A fitted model's guesses for known or invented materials:

trigonal Ca-Sr-Sn compound Ca3Sr2Sn4 (P-3m1); ML-r²SCAN; Q_LSP (−ε′/ε″) at 633 nm: 0.02